ML-r2SCAN+rVV10 predicts that an In (101) contact to 1L-WSSe (S side down) has a work of separation without relaxation of 0.42 J/m^2.